# Output of a DFT surrogate for real and hypothetical materials

amorphous Si73N21Zn6 / ML-r²SCAN (remark: a learned potential made the glass; the modulus is about 15% above a fully relaxed glass's) / E-modulus: 104 GPa
a-Al$_{2}$O$_{3}$-BaO-HfO$_{2}$ (31.6 mol% Al$_{2}$O$_{3}$ and 23.7 mol% HfO$_{2}$, balance BaO) / ML-r2SCAN+rVV10 (remark: a learned potential made the glass) / E-modulus: 75 GPa
amorphous B$_{9}$Co$_{63}$Si$_{21}$Zr$_{7}$ alloy / ML-r²SCAN (remark: a learned potential made the glass; the modulus is about 15% above a fully relaxed glass's) / E-modulus: 175 GPa
amorphous As15Ga18Ag16Se51 / ML-r2SCAN+rVV10 (remark: a learned potential made the glass) / E-modulus: 31.6 GPa
amorphous Si86Al14 oxynitride with 62% N / ML-r2SCAN+rVV10 (remark: a learned potential made the glass) / E-modulus: 193 GPa
amorphous B$_{2}$O$_{3}$/ZrO$_{2}$-doped SiO$_{2}$ (16.3 mol% B$_{2}$O$_{3}$ and 8.1 mol% ZrO$_{2}$) / ML-r2SCAN+rVV10 (remark: a learned potential made the glass) / E-modulus: 51.4 GPa
amorphous Fe46B25Y26Zr3 / ML-r²SCAN (remark: a learned potential made the glass; the modulus is about 15% above a fully relaxed glass's) / E-modulus: 90 GPa
a-Mg$_{0.43}$La$_{0.33}$Ta$_{0.24}$O$_{x}$N$_{y}$ (N/(N+O) = 0.36) / ML-r2SCAN+rVV10 (remark: a learned potential made the glass) / E-modulus: 100 GPa
amorphous Ni$_{22}$Zn$_{78}$ alloy (mass density 2.431 g cm⁻³) / ML-r2SCAN+rVV10 (remark: a learned potential made the glass) / E-modulus: 108 GPa
a-Ta$_{2}$O$_{5}$-SiO$_{2}$-Al$_{2}$O$_{3}$ (33.3 mol% SiO$_{2}$ and 6.7 mol% Al$_{2}$O$_{3}$, balance Ta$_{2}$O$_{5}$) / ML-r2SCAN+rVV10 (remark: a learned potential made the glass) / E-modulus: 83 GPa
a-Ag$_{25}$Se$_{16}$Te$_{59}$ / ML-r2SCAN+rVV10 (remark: a learned potential made the glass) / E-modulus: 29.7 GPa
a-Al$_{2}$O$_{3}$-TiO$_{2}$-Bi$_{2}$O$_{3}$ (34.5 mol% Al$_{2}$O$_{3}$ and 6.3 mol% Bi$_{2}$O$_{3}$, balance TiO$_{2}$) / ML-r2SCAN+rVV10 (remark: a learned potential made the glass) / E-modulus: 129 GPa
a-S$_{8}$Sb$_{42}$Se$_{41}$Si$_{9}$ / ML-r2SCAN+rVV10 (remark: a learned potential made the glass) / E-modulus: 19.5 GPa
amorphous Co45Fe46P9 / ML-r²SCAN (remark: a learned potential made the glass; the modulus is about 15% above a fully relaxed glass's) / E-modulus: 155 GPa
amorphous Zr59Al32Ba9 oxide / ML-r2SCAN+rVV10 (remark: a learned potential made the glass) / E-modulus: 123 GPa
a-Ga$_{2}$O$_{3}$-In$_{2}$O$_{3}$-SnO$_{2}$-ZnO (27.7 mol% SnO$_{2}$, 18.5 mol% In$_{2}$O$_{3}$ and 18.5 mol% ZnO, balance Ga$_{2}$O$_{3}$) / ML-r2SCAN+rVV10 (remark: a learned potential made the glass) / E-modulus: 115 GPa